Estimated by a model fitted to DFT

I4/mmm TiAl3(101) on Fm-3m CsF(110) / ML-estimated r2SCAN+rVV10 (remark: this method failed a lab check: work of separation) / interface separation energy: 1 J m⁻²
I4/mmm Ba$_2$SnO$_4$(001) covered by Pm$\bar{3}$m HoRh(100) / ML-estimated r2SCAN+rVV10 (remark: this method failed a lab check: work of separation) / interface separation energy: 1.2 J m⁻²
C2/m Ni3Sn4(20-1) on Pnma PtSi(101) / ML-estimated r2SCAN+rVV10 / interface separation energy: 2.5 J m⁻²
P$\bar{3}$m1 Sb$_2$Te(0001) covered by Pm$\bar{3}$m RuAl(110) / ML-estimated r2SCAN+rVV10 / interface separation energy: 1.8 J m⁻²
Pm-3m SrMg(110) on P3121 IrGe4(10-11) / ML-estimated r2SCAN+rVV10 / interface separation energy: 1.9 J m⁻²
P63/mmc K3As(0001) on P3121 AlAsO4(0001) / ML-estimated r2SCAN+rVV10 / interface separation energy: 1.6 J m⁻²
Fm$\bar{3}$m Co(111) covered by Pm$\bar{3}$m TmTl(100) / ML-estimated r2SCAN+rVV10 / interface separation energy: 3.4 J m⁻²
P4/mmm FePt(101) on P63/mmc InSe(0001) / ML-estimated r2SCAN+rVV10 (remark: this method failed a lab check: work of separation) / interface separation energy: 0.7 J m⁻²
TiN(001)/NiSi$_2$(111) (fluorite structure) / ML-estimated r2SCAN+rVV10 (remark: this method has passed no lab check, and failed one on pairs that react) / work of interfacial separation per unit area: 1.7 J m⁻²
I$\bar{4}$2d CuBSe$_2$(101) covered by P4$_2$/mnm CrO$_2$(101) / ML-estimated r2SCAN+rVV10 (remark: this method failed a lab check: work of separation) / interface separation energy: 1.1 J m⁻²
P$\bar{3}$m1 AgScSe$_2$(10$\bar{1}$0) covered by P4/mcc NbTe$_4$(100) / ML-estimated r2SCAN+rVV10 (remark: this method failed a lab check: work of separation) / interface separation energy: 0.3 J m⁻²
Fm$\bar{3}$m Yb(111) covered by I4/mmm TaNi$_2$(001) / ML-estimated r2SCAN+rVV10 / interface separation energy: 3.3 J m⁻²
P6$_3$mc ZnS(0001)A covered by P$\bar{3}$m1 Nd$_2$O$_3$(0001) / ML-estimated r2SCAN+rVV10 / interface separation energy: 1 J m⁻²
Pt(001)/YOF(0001) (rhombohedral oxyfluoride structure) / ML-estimated r2SCAN+rVV10 (remark: this method failed a lab check: a work of adhesion's change between two substrates) / work of interfacial separation per unit area: 0.5 J m⁻²
Fm-3m LaTe(100) on Pnna GeAsSe(001) / ML-estimated r2SCAN+rVV10 (remark: this method failed a lab check: work of separation) / interface separation energy: 1 J m⁻²
P6$_3$/mmc BN(0001) covered by P4/nmm ZrS(001) / ML-estimated r2SCAN+rVV10 (remark: this method failed a lab check: work of separation) / interface separation energy: 0.4 J m⁻²
F$\bar{4}$3m AlSb(100) covered by Fm$\bar{3}$m ThN(111) / ML-estimated r2SCAN+rVV10 (remark: this method failed a lab check: work of separation) / interface separation energy: 2.2 J m⁻²
Pnma IrSi(010) covered by Fm$\bar{3}$m ZrN(100) / ML-estimated r2SCAN+rVV10 / interface separation energy: 2.6 J m⁻²
Im-3m Mo(110) on P42/n Hf3Ge(110) / ML-estimated r2SCAN+rVV10 / interface separation energy: 4.8 J m⁻²
Fm$\bar{3}$m Na$_2$Te(110) covered by Pm$\bar{3}$m VTc(110) / ML-estimated r2SCAN+rVV10 (remark: this method failed a lab check: work of separation) / interface separation energy: 1.2 J m⁻²
P$\bar{3}$m1 SrMg$_2$Bi$_2$(10$\bar{1}$1) covered by P$\bar{6}$2m Pd$_2$Si(10$\bar{1}$0) / ML-estimated r2SCAN+rVV10 (remark: this method failed a lab check: work of separation) / interface separation energy: 1.4 J m⁻²
Fm$\bar{3}$m ZrO$_2$(111) covered by P6$_3$/mmc Ru(10$\bar{1}$1) / ML-estimated r2SCAN+rVV10 (remark: this method failed a lab check: work of separation) / interface separation energy: 1.5 J m⁻²
Cmce LaOS(110) covered by P6/mmm YGa$_2$(11$\bar{2}$0) / ML-estimated r2SCAN+rVV10 (remark: this method failed a lab check: work of separation) / interface separation energy: 1.7 J m⁻²
I$\bar{4}$2d CuGaTe$_2$(103) covered by Pm$\bar{3}$m TmMg(100) / ML-estimated r2SCAN+rVV10 (remark: this method failed a lab check: work of separation) / interface separation energy: 2.4 J m⁻²